* KLiZnS2 (I-4m2), (116) surface, from the bulk band edges: ML-r2SCAN meta-GGA ionisation energy 5.05 eV
* low-temperature CrI3, (10-17) slab, from the bulk band edges: ML-HSE06 hybrid DFT ionisation energy 6.52 eV
* MgBe8P6 (P2/m), (10-1) surface, from the bulk band edges: ML-HSE06 hybrid DFT ionisation energy 4.78 eV
* HgRb2Cl6 (I4/mmm), (101) slab, from the bulk band edges: ML-r2SCAN meta-GGA ionisation energy 6.85 eV
* CdI2 (R-3m), (0001) slab, from the bulk band edges: ML-HSE06 hybrid DFT ionisation energy 6.85 eV
* orthorhombic benzene (C6H6), (021) slab, from the bulk band edges: ML-HSE06 hybrid DFT ionisation energy 6.91 eV
* Mn3BaS4 (Pnma), (001) slab, from the bulk band edges: ML-r2SCAN+rVV10 ionisation energy 5.58 eV
* Ni4Zr2HfSb4 (P-42m), (103) slab, from the bulk band edges: ML-HSE06 hybrid DFT ionisation energy 4.60 eV
* K2ReMnCl5 (Pnma), (031) surface, from the bulk band edges: ML-r2SCAN+rVV10 ionisation energy 5.05 eV
* PrKTe2 (Fd-3m), (100) slab, from the bulk band edges: ML-r2SCAN+rVV10 (remark: 4f levels left out) ionisation energy 4.77 eV
* Ag12In2Ca3Ge3S18 (P1), (11-1) slab, from the bulk band edges: ML-HSE06 hybrid DFT ionisation energy 5.92 eV
* BaAc2Te4 (I-42d), (001) surface, from the bulk band edges: ML-r2SCAN+rVV10 ionisation energy 4.65 eV
* NiGe2O5 (P-1), (101) slab, from the bulk band edges: ML-r2SCAN meta-GGA ionisation energy 7.37 eV
* Ta3LaO9 (P21/m), (10-2) slab, from the bulk band edges: ML-HSE06 hybrid DFT ionisation energy 8.04 eV
* Ba5Zn8Si4N14 (C2/c), (11-1) surface, from the bulk band edges: ML-HSE06 hybrid DFT ionisation energy 3.34 eV
* MoAlScO6 (P42nm), (100) slab, from the bulk band edges: ML-r2SCAN meta-GGA ionisation energy 7.98 eV